an ML model of the study of a defect (r2SCAN, against HSE06's band edges) predicts that N replacing S in AlCuS₂ (I-42d, tetragonal) (remark: further charges may be stable) has a defect formation energy at mid-gap under the most favorable growth conditions of 1.25 eV.
ML-r2SCAN with HSE06 band edges predicts that Zn on Ag's site in AgZn2AlO4 (I-42m) (in the growth that favours it most) (remark: further charges may be stable) has a ΔH_f (E_F = E_VBM + E_g/2) of -0.04 eV.
an ML model of the study of a defect (r2SCAN+rVV10, against HSE06's band edges) predicts that a Cl interstitial defect in Sn₂CdMgAs₄ (I-4, tetragonal) (remark: further charges may be stable) has a defect formation energy at mid-gap under the most favorable growth conditions of 2.70 eV.
ML-r2SCAN with HSE06 band edges predicts that Se on Ge's site in Sr2GeO4 (Pna21) (in the growth that favours it most) (remark: further charges may be stable) has a ΔH_f (E_F = E_VBM + E_g/2) of 2.04 eV.
ML-r2SCAN+rVV10 with HSE06 band edges gives Si replacing Te in In₂Te₃ (I4₁md, tetragonal) (at the defect's most favorable μ limit) (remark: further charges may be stable) a ΔH_f (E_F = E_VBM + E_g/2) of 2.35 eV.
an ML model of the study of a defect (r2SCAN, against HSE06's band edges, with one trapped carrier's self-interaction removed) gives La replacing Ba in BaSe₃ (P-42₁m, tetragonal) (remark: further charges may be stable) a defect formation energy at mid-gap under the most favorable growth conditions of 0.56 eV.
ML-r2SCAN+rVV10 with HSE06 band edges gives a Sn-on-O antisite in SnTi₂Zn₂O₇ (Cmcm, orthorhombic) (at the defect's most favorable μ limit) (remark: further charges may be stable) a ΔH_f (E_F = E_VBM + E_g/2) of 3.54 eV.
ML-r2SCAN with HSE06 band edges gives Se replacing P in Fr₂P₃ (Fmmm, orthorhombic) (at the defect's most favorable μ limit) (remark: further charges may be stable) a ΔH_f (E_F = E_VBM + E_g/2) of 1.29 eV.
ML-r2SCAN with HSE06 band edges gives Mg on N's site in Sr2Mg3MoN5 (P-1) (in the growth that favours it most) (remark: further charges may be stable) a ΔH_f (E_F = E_VBM + E_g/2) of 3.30 eV.
ML-r2SCAN with HSE06 band edges predicts that a C interstitial defect in Mo₂MgO₇ (P2₁, monoclinic) (at the defect's most favorable μ limit) (remark: further charges may be stable) has a ΔH_f (E_F = E_VBM + E_g/2) of 3.29 eV.
ML-r2SCAN with HSE06 band edges gives a H interstitial defect in Al₁₇Si₂P₁₇ (R3m, rhombohedral) (at the defect's most favorable μ limit) (remark: further charges may be stable) a ΔH_f (E_F = E_VBM + E_g/2) of 1.33 eV.
ML-r2SCAN with HSE06 band edges predicts that F replacing S in SnZnCu₂S₄ (I-4, tetragonal) (at the defect's most favorable μ limit) (remark: further charges may be stable) has a ΔH_f (E_F = E_VBM + E_g/2) of 1.25 eV.